Machine-learning estimates for possibly hypothetical materials (not first-principles results)

Crystal, Symmetry, Theory, Zero point energy [meV/atom]
MnSc2Se2S2, "Cm, no. 8", ML-DFT (r2SCAN), 34
La2O3 (lanthana), "Ia-3, no. 206", ML-DFT (r2SCAN), 47
Lu3Sc9Al4Te2O30, P-1, ML-DFT (r2SCAN), 73
CaGe2F6, "C2/c, no. 15", ML-DFT (r2SCAN), 44